Predictions of a model fitted to DFT for known or invented materials.

Task: estimate the ML-DFT (r2SCAN) result for Mg$_{2}$TeO$_{5}$ (C2/c, no. 15).
Answer: vibrational free energy at 200 K 69.5 meV per atom

Task: estimate the ML-DFT (r2SCAN) result for Tc$_{4}$Fe$_{5}$Al (P4/mmm, no. 123).
Answer: highest spin moment in any atom-centred sphere 2.75 Bohr magnetons